Surrogate-model predictions

When B on Zr's site next to interstitial Mn in HfZrO4 (Pc) (an ordered alloy) is calculated with ML-predicted HSE06, the complex binding energy for total charge +3 is 3.11 eV.